Rough figures, taken from calculations and perturbed at random

With approximate HSE06, we obtain for a nearest-neighbor pair of a H interstitial and C replacing a B atom in cubic BN a binding energy, neutral complex from neutral partners of 4.05 eV.
With approximate HSE06, we obtain for the B-on-Si substitution next to the Ge-on-Si substitution in alpha-quartz SiO2 a binding energy of the complex formed via B_Si(+1) + Ge_Si(0) → B_Si–Ge_Si(+1) of 0.28 eV.
Calculations on a complex of Mg on the Si sublattice and H at an interstitial site at nearest-neighbour separation in 4H-SiC (P63mc) with approximate HSE06 yield a binding energy (positive if they attract) (Mg_Si(0) + H_i(+1) → Mg_Si–H_i(+1)) of 1.53 eV.
Calculations on Ge on the Si sublattice in the first coordination shell of one Se atom in place of a host Si atom in Si-I with approximate HSE06 yield a binding energy (positive if they attract) (Ge_Si(0) + Se_Si(0) → Ge_Si–Se_Si(0)) of 0.17 eV.